Estimates from a network trained on simulations for real and hypothetical materials

We ran ML-r2SCAN with HSE06's shift on a-Sb49As28Bi23 (remark: a learned potential made the glass; this method failed a lab check) and found that its predicted Tauc gap is 0.38 eV.
We ran ML-r2SCAN with HSE06's shift on a-Lu2O3-CaO-SiO2 (molar ratio 66.7:18.3:15) (remark: a learned potential made the glass; this method failed a lab check) and found that its predicted Tauc gap is 5.09 eV.
When a-S67Ge12Sb12As9 is calculated with ML-r2SCAN with HSE06's shift (remark: a learned potential made the glass; this method failed a lab check), the predicted Tauc gap is 2.25 eV.
We ran ML-r2SCAN with HSE06's shift on amorphous Ge48Sb10Te42 (remark: a learned potential made the glass; this method failed a lab check) and found that its predicted Tauc gap is 0.34 eV.